Estimates, from a fitted model

Each compound, then its ML-estimated band gap [electron volts]
CrTlAs₂S₆ is 1.4
Cs₀.₉₂K₀.₀₈Ge₅BO₁₂ is 4.9
Ca3Al2Ga6N10 is 3.3
Sn₃MgRb₂S₈ (P2₁2₁2₁, #19) is 2.5
Cs₃ClO₅ is 5.5
ErCrS3 is 1.1
Ga₃K₃Gd₀.₃₅Ti₆.₆₅Se₂₀ is 1.1
Cd₄Al₁₀P₄S₁₃ is 3.0